Within ML-HSE06 hybrid DFT, Ca4Cd4Te7Se (P2/m) is found to have an estimated band gap of 2.03 eV.
Within ML-HSE06 hybrid DFT, WIn<sub>3</sub>O<sub>6</sub> (R3, #146) is found to have an estimated band gap of 0.26 eV.
Within ML-HSE06 hybrid DFT, monoclinic Ca3HfMgZr3O12 (Pm) is found to have an estimated band gap of 5.70 eV.
Within ML-HSE06 hybrid DFT, Sc4SnSbTe2 (P63/mmc) is found to have an estimated band gap of 0.00 eV.
Within ML-HSE06 hybrid DFT, SrNdCrRuO6 (P21) (remark: 4f levels left out) is found to have an estimated band gap of 1.91 eV.
Within ML-HSE06 hybrid DFT, double perovskite MgCa<sub>2</sub>TeO<sub>6</sub> is found to have an estimated band gap of 5.24 eV.
Tl<sub>2</sub>Ta<sub>2</sub>Mg<sub>3</sub>O<sub>11</sub> (P-4, #81) was studied in ML-HSE06 hybrid DFT, where its estimated band gap equals 3.05 eV.
TiHoYSe<sub>5</sub> (P321, #150) was studied in ML-HSE06 hybrid DFT (remark: 4f levels left out), where its estimated band gap equals 0.95 eV.
Within ML-HSE06 hybrid DFT, ZnCoO<sub>2</sub> (R-3m, #166) is found to have an estimated band gap of 2.68 eV.
Within ML-HSE06 hybrid DFT, Sc5Rh6Zn (Immm) is found to have an estimated band gap of 0.00 eV.
RuCuCr<sub>3</sub>La<sub>4</sub>O<sub>13</sub> (P4/m, #83) was studied in ML-HSE06 hybrid DFT, where its estimated band gap equals 1.48 eV.
Within ML-DD-RSH-CAM, SrBa<sub>3</sub>Si<sub>2</sub> (Pmc2<sub>1</sub>, #26) is found to have an estimated band gap of 0.46 eV.
Within ML-HSE06 hybrid DFT, Ni<sub>2</sub>CuCaF<sub>8</sub> (P-1, #2) is found to have an estimated band gap of 4.57 eV.
K4TiNi2Cl6F6 (P21/c) was studied in ML-HSE06 hybrid DFT, where its estimated band gap equals 3.80 eV.
GaZnON (Pca2<sub>1</sub>, #29) was studied in ML-HSE06 hybrid DFT, where its estimated band gap equals 2.69 eV.
Within ML-HSE06 hybrid DFT, CrFe<sub>2</sub>BiO<sub>6</sub> (R3, #146) is found to have an estimated band gap of 2.68 eV.
KCoSe<sub>2</sub>O<sub>8</sub> (P-3, #147) was studied in ML-HSE06 hybrid DFT, where its estimated band gap equals 3.50 eV.
Within ML-HSE06 hybrid DFT, CsRbCa2As2 (P4mm) is found to have an estimated band gap of 2.11 eV.
Within ML-HSE06 hybrid DFT, Ca<sub>2</sub>Ge<sub>2</sub>As<sub>3</sub>P (C2, #5) is found to have an estimated band gap of 1.46 eV.
gallium niobate (C2/m, #12) was studied in ML-DD-RSH-CAM with spin-orbit coupling, where its estimated band gap equals 6.52 eV.
Within ML-HSE06 hybrid DFT, SbCuN (C2/m) is found to have an estimated band gap of 0.00 eV.
PbB<sub>2</sub>O<sub>3</sub>F<sub>2</sub> (P31m, #157) was studied in ML-HSE06 hybrid DFT, where its estimated band gap equals 6.70 eV.
Y<sub>2</sub>O<sub>2</sub>IBr (P4mm, #99) was studied in ML-HSE06 hybrid DFT, where its estimated band gap equals 4.66 eV.
Within ML-GW (G0W0 from r2SCAN), Cd<sub>2</sub>PO<sub>5</sub>H (P-1, #2) is found to have an estimated band gap of 5.01 eV.